Properties predicted by machine learning for materials that may not exist (not first-principles results):

[ML-r2SCAN+rVV10] glassy 44In2O3·40SnO2·8.8Bi2O3·7.2Al2O3 (remark: a learned potential made the glass): density (d) = 6.8 g/cc
[ML-r2SCAN+rVV10] amorphous Ta38Hf30P21Y11 oxide (remark: a learned potential made the glass): density (d) = 6.6 g/cc
[ML-r2SCAN+rVV10] amorphous Y38La36Hf26 oxynitride with 25% N (remark: a learned potential made the glass): density (d) = 6.6 g/cc
[ML-r2SCAN+rVV10] glassy 53.7Al2O3·22.2Y2O3·9.3La2O3·14.8HfO2 (remark: a learned potential made the glass): density (d) = 4.7 g/cc
[ML-r2SCAN+rVV10] glassy 54.5HfO2·21.4TiO2·17.1SnO2·7Ta2O5 (remark: a learned potential made the glass): density (d) = 7.8 g/cc
[ML-r2SCAN] melt-quenched amorphous Co67W14Si19 (remark: a learned potential made the glass): density (d) = 10.2 g/cc
[ML-r2SCAN+rVV10] amorphous As96Sn4 oxide (remark: a learned potential made the glass): density (d) = 4.2 g/cc
[ML-r2SCAN+rVV10] glassy Ge38As30S32 (remark: a learned potential made the glass): density (d) = 4.1 g/cc
[ML-r2SCAN+rVV10] glassy 66Bi2O3·34B2O3 (remark: a learned potential made the glass): density (d) = 7.3 g/cc
[ML-r2SCAN+rVV10] glassy 57SiO2·31.3BaO·11.7La2O3 (remark: a learned potential made the glass): density (d) = 4.4 g/cc
[ML-r2SCAN+rVV10] amorphous Ge15Hf65Se20 (remark: a learned potential made the glass): density (d) = 11.8 g/cc
[ML-r2SCAN+rVV10] amorphous Ge4Te83Se13 (remark: a learned potential made the glass): density (d) = 5.5 g/cc
[ML-r2SCAN+rVV10] glassy 87SiO2·13Ta2O5 (remark: a learned potential made the glass): density (d) = 3.5 g/cc
[ML-r2SCAN+rVV10] glassy 34.3In2O3·50.7GeO2·14.9Ga2O3 (remark: a learned potential made the glass): density (d) = 5.7 g/cc
[ML-r2SCAN+rVV10] glassy 27.4P2O5·44.6ZrO2·28MgO (remark: a learned potential made the glass): density (d) = 3.7 g/cc
[ML-r2SCAN+rVV10] glassy 47SiO2·31ZrO2·22GeO2 (remark: a learned potential made the glass): density (d) = 3.4 g/cc
[ML-r2SCAN+rVV10] amorphous Ni59Sn27Ga14 oxide (remark: a learned potential made the glass): density (d) = 6.0 g/cc
[ML-r2SCAN+rVV10] glassy 60La2O3·21Nb2O5·19Al2O3 (remark: a learned potential made the glass): density (d) = 5.5 g/cc
[ML-r2SCAN+rVV10] amorphous Sn45Zn31Hf24 oxide (remark: a learned potential made the glass): density (d) = 7.1 g/cc
[ML-r2SCAN+rVV10] glassy Si0.72P0.28O1.61N0.353 (remark: a learned potential made the glass): density (d) = 2.4 g/cc
[ML-r2SCAN+rVV10] glassy 62.6TiO2·14.1Al2O3·8.6Nb2O5·14.7HfO2 (remark: a learned potential made the glass): density (d) = 4.7 g/cc
[ML-r2SCAN+rVV10] glassy Ga39As13Te32Se16 (remark: a learned potential made the glass): density (d) = 5.2 g/cc
[ML-r2SCAN] melt-quenched amorphous Co72Sn20Hf8 (remark: a learned potential made the glass): density (d) = 9.6 g/cc
[ML-r2SCAN+rVV10] glassy As25Sb20Te15Se40 (remark: a learned potential made the glass): density (d) = 5.1 g/cc